Values estimated by a neural network for materials that may not exist:

With ML-r²SCAN, we obtain for Sn3La5N (space group P63/mcm) a reflectance at the dip of 41.4 %.

With ML-r²SCAN, we obtain for FeMoGaHf (space group F-43m) a reflectance at the dip of 48.3 %.

Calculations on Ni2Sr3P2O3 (space group I4/mmm) with ML-r²SCAN yield a reflectance at the dip of 16.2 %.

With ML-r²SCAN, we obtain for Pd2AuSrSi (space group Imm2) a reflectance at the dip of 45.1 %.